To the reader: each result here is what a machine-learned model estimates the named functional would give, not a calculation or measurement. Some random noise has been added.

ML-predicted HSE06 | a Ni interstitial complexed with a S interstitial in rutile titanium dioxide (P42/mnm, #136) | association energy (isolated defects minus complex) for neutral defects | 1.3 eV
Turning to the Na adatom and an adsorbed B atom side by side in 1L-MoTe2, the ML-predicted HSE06 association energy (energy released on pairing, with all species neutral) amounts to about 1.5 eV.
Entry for Sb substituting for Se next to Te at a site normally held by Se in 1L-MoSe2: ML-predicted HSE06 defect binding energy (pair and separate parts all uncharged, positive means bound) = 0.5 eV.
Our ML-predicted HSE06 estimate of the binding energy (positive if they attract) (between neutral defects) for tungsten at an interstitial site complexed with a selenium vacancy in ZnSe is 2.2 eV.
The binding energy of the complex for neutral defects (positive = bound) that ML-predicted HSE06 assigns to F on S's site next to Mn on Zn's site in zinc-blende ZnS (F-43m) is 0.8 eV.
What does ML-predicted HSE06 give for the binding energy of the complex (isolated defects minus complex) for neutral pair from neutral constituents of the Cᵢ–Niᵢ pair in tetragonal zirconium orthosilicate (I4₁/amd)? 4.4 eV.
Going by ML-predicted HSE06, the binding energy (neutral pair from neutral constituents, positive means attraction) for Ce-site Ru next to interstitial Li in ceria (cerium(IV) oxide) (No. 225) should be 1.4 eV.
In the ML-predicted HSE06 description of a H–O defect pair (HC–OC) in 4H-carborundum, the binding energy (positive if they attract) (between neutral defects) is 3.5 eV.
Note on the first-neighbour pair formed by substitutional Ge on the W site and one Ag atom adsorbed on the sheet in 1L-WS2: association energy (energy released on pairing, with all species neutral) with ML-predicted HSE06 is 2.2 eV.
The entry for a substitutional Cl impurity at the O site next to a substitutional B impurity at the Ce site in ceria (CeO₂) records the ML-predicted HSE06 complex binding energy (neutral defects, energy released on pairing) as about 2.5 eV.
For the binding energy (positive if they attract) (between neutral defects) for As on O's site next to Na on Hf's site in monoclinic HfO2 (P21/c), the ML-predicted HSE06 value is 4.1 eV.
In the ML-predicted HSE06 description of Si on B's site next to interstitial C in BN (F-43m), the pairing energy (neutral defects, positive = bound) is 3.07 eV.
The ML-predicted HSE06 prediction for the pairing energy (neutral pair from neutral constituents, isolated defects minus complex) of a pair made of a hydrogen-for-oxygen substitution and a hydrogen-for-oxygen substitution in θ-Al$_2$O$_3$ (C2/m) is -1.01 eV.
For Cr on Cd's site next to La on Cd's site in zinc-blende CdTe (F-43m), ML-predicted HSE06 gives the binding energy (energy cost of separating the pair) for neutral pair from neutral constituents as 0.29 eV.
The ML-predicted HSE06 functional places the complex binding energy for neutral defects (> 0 is attractive) for Ca_In-Se_O in bixbyite In₂O₃ at 0.7 eV.
Method: ML-predicted HSE06; property: pair stabilization energy (energy saved by combining two neutral defects into a neutral complex); structure: Cr occupying one W site with Ti on the W sublattice as its nearest neighbour in 1L-WSe2; value: 0.8 eV.
As for the complex formed by an interstitial chlorine atom and cobalt replacing gallium (Cl_{i}–Co_{Ga}) in 3C-gallium monophosphide, the binding energy (energy released on pairing) for neutral pair from neutral constituents with ML-predicted HSE06 comes out at 0.19 eV.
We report the ML-predicted HSE06 E$_{bind}$ (energy released on pairing) for neutral defects for H at the O position next to Au at the Si position in orthorhombic Si$_{2}$N$_{2}$O (disilicon dinitride oxide) (Cmc2$_{1}$, no. 36) as 4.44 eV.
